Compound & Method & Remark & Hole barrier [eV] \\
\hline
ZrSi$_2$(010)/Ga$_2$Se$_3$(010) & ML-r2SCAN+rVV10 with HSE06 band edges & this method failed a lab check & 1.28 \\
Pm-3m TmIn3(100) on I41/amd GdVO4(110) & ML-r2SCAN+rVV10 with HSE06 band edges & this method failed a lab check; 4f levels left out & 4.06 \\
Ir$_2$Si(010)/InSb(110) & ML-r2SCAN+rVV10 with HSE06 band edges & this method failed a lab check & 0.38 \\
hexagonal NbN(10$\bar{1}$0)/Sr$_2$ZnN$_2$(001), lattice match 3 & ML-r2SCAN+rVV10 with HSE06 band edges & this method failed a lab check & 0.34 \\
TiTe$_2$(0001)/B$_6$O(10$\bar{1}$1) & ML-r2SCAN+rVV10 with HSE06 band edges & this method failed a lab check & 1.55 \\
TbZn(110)/FeP$_2$(010) & ML-r2SCAN+rVV10 with HSE06 band edges & this method failed a lab check; 4f levels left out & 1.25 \\
Pt(110)/Ba$_2$ZrS$_4$(001) & ML-r2SCAN+rVV10 with HSE06 band edges & this method failed a lab check & 1.85 \\
Pm-3m VIr3(100) on P-62m CaAgP(10-10) & ML-r2SCAN+rVV10 with HSE06 band edges & this method failed a lab check & 0.18 \\
YRh$_2$(111)/CaMg$_2$As$_2$(10$\bar{1}$1) & ML-r2SCAN+rVV10 with HSE06 band edges & this method failed a lab check & 1.18 \\
Na(110)/NdPO$_4$(001) & ML-r2SCAN+rVV10 with HSE06 band edges & this method failed a lab check; 4f levels left out & 5.61 \\
Pnma NiGe(001) on P-4m2 Ga2AsP(100) [zincblende (110)] & ML-r2SCAN+rVV10 with HSE06 band edges & this method failed a lab check & 0.63 \\
TiAl(101)/GaAs(110) & ML-r2SCAN+rVV10 with HSE06 band edges & this method failed a lab check & 0.86 \\